Surrogate-model predictions

Within estimated r2SCAN+rVV10, the PrCd(111) [Pm-3m]/LaMg2(111) [Fd-3m] interface is found to have an ideal work of separation (W_sep) of 1.75 J/m².

the Ca3PN(100) [Pm-3m]/InAs(110) [F-43m] interface was studied in estimated r2SCAN+rVV10, where its ideal work of separation (W_sep) equals 1.09 J/m².

Within estimated r2SCAN+rVV10, the LaH2(111) [Fm-3m]/Ti2AlN(0001) [P63/mmc] interface is found to have an ideal work of separation (W_sep) of 2.21 J/m².

Within estimated r2SCAN+rVV10, P4/mmm FePt(001) on P21/m In6S7(101) (remark: this method failed a lab check: work of separation) is found to have an ideal work of separation (W_sep) of 2.77 J/m².

Within estimated r2SCAN+rVV10, the Y3Ge4(001) [Cmcm]/Nd2O2Se(01-11) [P-3m1] interface (remark: this method failed a lab check: work of separation) is found to have an ideal work of separation (W_sep) of 1.03 J/m².

Within estimated r2SCAN+rVV10, P21/m MoTe2(001) on Fm-3m Ir(110) is found to have an ideal work of separation (W_sep) of 1.97 J/m².

Within estimated r2SCAN+rVV10, Ir(111) in contact with WO3(010) (remark: this method failed a lab check: a work of adhesion's change between two substrates) is found to have a separation work of 0.64 J/m².

the LaCuO3(10-14) [R-3c]/CoPt(001) [P4/mmm] interface was studied in estimated r2SCAN+rVV10, where its ideal work of separation (W_sep) equals 3.31 J/m².